Formula; Space group; System; Method; Remark; (+/0) charge transition level above the VBM [eV]
triclinic BaSrY2Tl2F16; P1; F self-interstitial (F_i); ML-HSE; further charges may be stable; 1.28
monoclinic Zn2WO4; C2/c; Mn dopant on a Zn site (MnZn); ML-r2SCAN with HSE06 band edges; further charges may be stable; 0.46
orthorhombic NaCuAl2S4; Pmn21; S on the Cu site (SCu); ML-r2SCAN with HSE06 band edges; further charges may be stable; 0.52
Li2MgSi; P-43m; V on Li's site; ML-HSE; further charges may be stable; 0.24
YLa3C3; P63/mmc; C vacancy; ML-r2SCAN with HSE06 band edges; further charges may be stable; 0.68
trigonal CuScS2; P3m1; Hf dopant on a Sc site (HfSc); ML-DD-RSH-CAM; further charges may be stable; 2.04
rhombohedral GaS (gallium monosulfide); R3m; As dopant on a S site (AsS); ML-HSE; further charges may be stable; 0.10
MgZn4O5; P3m1; Cl on O's site; ML-r2SCAN with HSE06 band edges; further charges may be stable; 2.67
rhombohedral AlF3 (aluminium trifluoride); R-3c; Li interstitial (Li_i); ML-r2SCAN with HSE06 band edges; further charges may be stable; 8.74
cubic KPbOF; F-43m; O on the K site (OK); ML-DD-RSH-CAM; further charges may be stable; 1.46
orthorhombic Mg2GeSiN4; Pmn21; vacancy on the N sublattice (VN); ML-HSE; further charges may be stable; 3.00
orthorhombic SrSc2O4 (strontium scandate); Pnma; Fe dopant on a Sc site (FeSc); ML-DD-RSH-CAM; further charges may be stable; 1.34
orthorhombic Cd4OS3; Pmn21; H interstitial (H_i); ML-DD-RSH-CAM; further charges may be stable; 2.31
TeO3; Pbcn; N on O's site; ML-DD-RSH-CAM; further charges may be stable; 2.10
LiC2O2; C2/m; Cl on O's site; ML-r2SCAN with HSE06 band edges; further charges may be stable; 1.66
Be2Si2As3P; C2; O on P's site; ML-HSE; further charges may be stable; 0.78